# Values estimated by a neural network for known or invented materials (not calculations)

We ran ML-r²SCAN+rVV10 on TiOI (2L) (remark: this method failed a lab check) and found that its separation energy per unit area is 0.254 J/m².
When MoCoTeO₆ (2L) is calculated with ML-r²SCAN+rVV10 (remark: this method failed a lab check), the separation energy per unit area is 0.543 J/m².
We ran ML-r²SCAN+rVV10 on GeBi₂Se₄ (2L) (remark: this method failed a lab check) and found that its separation energy per unit area is 0.302 J/m².
When CuS₂Br (2L) is calculated with ML-r²SCAN+rVV10 (remark: this method failed a lab check), the separation energy per unit area is 0.271 J/m².
When Pd₃Pb₂Te₂ (2L) is calculated with ML-r²SCAN+rVV10 (remark: this method failed a lab check), the separation energy per unit area is 0.572 J/m².
When AgSe₂Cl (2L) is calculated with ML-r²SCAN+rVV10 (remark: this method failed a lab check), the separation energy per unit area is 0.304 J/m².
When Al₂Ge₂O₅(OH)₄ (2L) is calculated with ML-r²SCAN+rVV10 (remark: this method failed a lab check), the separation energy per unit area is 0.402 J/m².
We ran ML-r²SCAN+rVV10 on NbRuS₄ (2L) (remark: this method failed a lab check) and found that its separation energy per unit area is 0.373 J/m².
When FeS (2L) is calculated with ML-r²SCAN+rVV10 (remark: this method failed a lab check), the separation energy per unit area is 0.329 J/m².
When bilayer CrAgP2S6 is calculated with ML-r²SCAN+rVV10 (remark: this method failed a lab check), the separation energy per unit area is 0.252 J/m².
When TaSe₂ (2L) is calculated with ML-r²SCAN+rVV10 (remark: this method failed a lab check), the separation energy per unit area is 0.359 J/m².
When SnCPH₃O₃ (2L) is calculated with ML-r²SCAN+rVV10 (remark: this method failed a lab check), the separation energy per unit area is 0.205 J/m².
We ran ML-r²SCAN+rVV10 on bilayer Cu3Se2O6Cl2 (remark: this method failed a lab check) and found that its separation energy per unit area is 0.270 J/m².
When CuC₂S₂O₆F₆ (2L) is calculated with ML-r²SCAN+rVV10 (remark: this method failed a lab check), the separation energy per unit area is 0.162 J/m².
When LiClO₂ (2L) is calculated with ML-r²SCAN+rVV10 (remark: this method failed a lab check), the separation energy per unit area is 0.285 J/m².
We ran ML-r²SCAN+rVV10 on ScGaI (2L) (remark: this method failed a lab check) and found that its separation energy per unit area is 0.254 J/m².